{"formula": "Al3Co4Si2Ni6Ge9Se6", "sg": "P-4m2", "xc": "ML-r²SCAN", "rigidity modulus [GPa]": 57}
{"formula": "YFe2Br8", "sg": "P-421c", "xc": "ML-r²SCAN+U+rVV10", "rigidity modulus [GPa]": 6}
{"formula": "Sr6NiSn2", "sg": "P-62m", "xc": "ML-GGA-PBEsol", "rigidity modulus [GPa]": 15}
{"formula": "ordered Mn2Al0.5In0.5S6", "sg": "C2/m", "xc": "ML-r²SCAN+U+rVV10", "rigidity modulus [GPa]": 22}
{"formula": "Ca5Ga2Sn5", "sg": "C2/m", "xc": "ML-r²SCAN", "rigidity modulus [GPa]": 24}
{"formula": "Rb3Sr2Mn2F11", "sg": "P212121", "xc": "ML-r²SCAN+U", "rigidity modulus [GPa]": 20}
{"formula": "LiAg2HfSeN3", "sg": "Pc", "xc": "ML-r²SCAN", "rigidity modulus [GPa]": 35}
{"formula": "WZnAl2", "sg": "P4/mmm", "xc": "ML-r²SCAN", "rigidity modulus [GPa]": 102}
{"formula": "BaCaZn2Pt", "sg": "Cmcm", "xc": "ML-r²SCAN+rVV10", "rigidity modulus [GPa]": 17}
{"formula": "Ta3N", "sg": "C2/m", "xc": "ML-r²SCAN", "rigidity modulus [GPa]": 104}
{"formula": "HgSc4Te4Se", "sg": "R3m", "xc": "ML-r²SCAN+rVV10", "rigidity modulus [GPa]": 21}
{"formula": "PdW18S35", "sg": "P3m1", "xc": "ML-r²SCAN+rVV10", "rigidity modulus [GPa]": 35}
{"formula": "MgIn11", "sg": "P4/mmm", "xc": "ML-r²SCAN", "rigidity modulus [GPa]": 6}
{"formula": "Ba4Tb2Cd3S10", "sg": "Cmc21", "xc": "ML-r²SCAN+rVV10", "rigidity modulus [GPa]": 26}
{"formula": "RbMoTaO6", "sg": "P4122", "xc": "ML-r²SCAN", "rigidity modulus [GPa]": 59}
{"formula": "AuCu4Al5", "sg": "C2/m", "xc": "ML-r²SCAN", "rigidity modulus [GPa]": 63}